Surrogate-model predictions

compound, theory, remark, work of separation [J/m²]
TiSi2(010) (Fddd)/Ag5SbS4(110) junction, ML-estimated r2SCAN+rVV10, this method failed a lab check: work of separation, 1.64